Calculated results with some random noise added

compound & symmetry & system & method & remark & result \\
\hline
HfSiO4 & I41/amd & nearest-neighbor pair of a hydrogen atom at an interstitial site and a vacancy on the silicon site & approximate HSE06 & v_Si(-4) may not be converged; v_Si can rearrange into a lower defect & energy gain upon v_Si(-4) + H_i(+1) → v_Si–H_i(-3) 3.76 eV \\
zinc-blende SiGe & - & tin in place of one germanium atom paired with a missing germanium atom, an ordered alloy & approximate HSE06 & Sn_Ge–v_Ge(0) can rearrange into a lower defect; Sn_Ge(0) can rearrange into a lower defect; v_Ge(0) can rearrange into a lower defect & binding energy of the neutral pair 0.05 eV \\
silicon & - & one C atom in place of a host Si atom and In occupying one Si site on neighbouring sites & approximate HSE06 & - & binding energy (attraction positive) for C_Si(0) + In_Si(-1) → C_Si–In_Si(-1) 0.55 eV \\
α-Al2O3 & - & La on Al's site next to Mg on Al's site & approximate HSE06 & the host may rearrange around La_Al–Mg_Al(+1) & binding energy for La_Al(+1) + Mg_Al(0) → La_Al–Mg_Al(+1) 1.12 eV \\
c-In2O3 & - & 1NN complex of Sn occupying one In site with F occupying one O site & approximate HSE06 & - & binding energy when E_F lies at the host's own trapped hole's level -0.67 eV \\
monoclinic HfO2 & - & substitutional La on the Hf site with a single In atom replacing Hf as its nearest neighbour & approximate HSE06 & - & stabilization energy of the pair in In_Hf(-1) + La_Hf(-1) → In_Hf–La_Hf(-2) -0.2 eV \\
diamond & - & single H interstitial and the V_C defect side by side & approximate HSE06 & - & fixed-charge binding energy for v_C(0) + H_i(0) → v_C–H_i(0) 6.37 eV \\
periclase (MgO) & - & complex of a F_O substitution and sodium substituting for magnesium & approximate HSE06 & - & binding energy (Fermi level at the valence band's top) 0.41 eV \\
β-Si3N4 & - & O_N-V_Si pair & approximate HSE06 & the host may rearrange around O_N–v_Si(0); O_N–v_Si can rearrange into a lower defect; the host may rearrange around O_N(0); v_Si can rearrange into a lower defect & binding energy with pair and constituents neutral 6.07 eV \\
2H-AlN & - & Ga on Al's site next to Ge on Al's site & approximate HSE06 & - & reaction energy gain for Ga_Al(0) + Ge_Al(-1) → Ga_Al–Ge_Al(-1) -0.44 eV \\
hexagonal La2O3 & - & Y_La-Zr_La complex & approximate HSE06 & - & Fermi-level-dependent binding energy at mid-gap -0.13 eV \\
quartz (SiO2) & P3221 & complex of one Ga atom in place of a host Si atom and an interstitial Cu atom at nearest-neighbour separation & approximate HSE06 & - & pair binding energy (Ga_Si(-1) + Cu_i(+1) → Ga_Si–Cu_i(0)) 1.28 eV \\
Cu2O & Pn-3m & Cl_O-Na_Cu complex & approximate HSE06 & Cl_O–Na_Cu(-1) has rearranged away from the named sites; the host may rearrange around Cl_O(-1) & stabilization energy of the pair in Cl_O(-1) + Na_Cu(0) → Cl_O–Na_Cu(-1) 0.48 eV \\
c-BN & - & nearest-neighbor pair of O at a N site and a C atom occupying a B site & approximate HSE06 & C_B–O_N(-3) has rearranged away from the named sites; some electrons of C_B–O_N(-3) may be the host's own & stabilization energy of the pair in C_B(-1) + O_N(-1) + e⁻ → C_B–O_N(-3) 2.59 eV \\
diamond-cubic Ge & - & Ga_Ge substitution next to a H interstitial & approximate HSE06 & - & binding energy of the neutral pair 1.66 eV \\
orthorhombic Si2N2O & - & nearest-neighbor pair of a vacant O site and F at an O site & approximate HSE06 & the host may rearrange around F_O(0) & charge-neutral pair binding energy -0.11 eV \\
ZrSiO4 & I41/amd & N substituting for O next to N in place of one O atom & approximate HSE06 & N_O–N_O(+4) may not be converged; the host may rearrange around N_O–N_O(+4); N_O(+5) can rearrange into a lower defect; N_O(+5) may not be converged; the host may rearrange around N_O(+5) & binding energy (positive if they attract) (Fermi level at the valence band's top) -2.72 eV \\
4H-SiC & P63mc & B_Si substitutional defect directly beside a vacancy on the C sublattice & approximate HSE06 & - & neutral binding energy 3.62 eV \\
β-Ga2O3 & - & Hf on Ga's site next to Hf on Ga's site & approximate HSE06 & - & charge-conserving binding energy for Hf_Ga(+1) + Hf_Ga(+1) → Hf_Ga–Hf_Ga(+2) 0.12 eV \\
ZnTe & F-43m & substitutional Al on the Zn site with the Al-on-Zn substitution as its nearest neighbour & approximate HSE06 & - & binding energy (positive if they attract) (between neutral defects) 0.31 eV \\
wurtzite ZnO & P63mc & interstitial Zn atom with Na occupying one Zn site as its nearest neighbour & approximate HSE06 & Na_Zn–Zn_i(+1) has rearranged away from the named sites; a level of Na_Zn may be missing & binding energy for all-neutral constituents 5.19 eV \\
InGaZnO4 & P2/m & interstitial O next to one O atom in an interstitial position, an ordered alloy & approximate HSE06 & - & E_B (neutral) 0.01 eV \\
zinc-blende GaP & F-43m & P vacancy beside Mg substituting for Ga & approximate HSE06 & v_P can rearrange into a lower defect & association energy for Mg_Ga(-1) + v_P(-2) → Mg_Ga–v_P(-3) 0.07 eV \\
zinc-blende ZnSe & - & missing Zn atom beside a V_Se vacancy & approximate HSE06 & - & charge-neutral pair binding energy 4.38 eV \\